Output of a DFT surrogate for real and hypothetical materials (not first-principles results)

Lu$_2$Si$_2$O$_7$(110) [C2/m] covered by Cu$_3$Au(110) [Pm$\bar{3}$m], lattice match 2 by ML-r2SCAN+rVV10 with HSE06 band edges (remark: this method failed a lab check) → Schottky barrier Φ$_n$ 2.3 eV